# Learned estimates of DFT results for known or invented materials

orthorhombic BaAl₄O₇ (Pnma), interstitial O (Oᵢ)
functional: ML-r2SCAN with HSE06 band edges
remark: further charges may be stable
transition level above valence band (+1/0): 1.08 eV

In4AsP3 (Amm2), Se on P's site
functional: ML-HSE06
remark: further charges may be stable
transition level above valence band (+1/0): 1.10 eV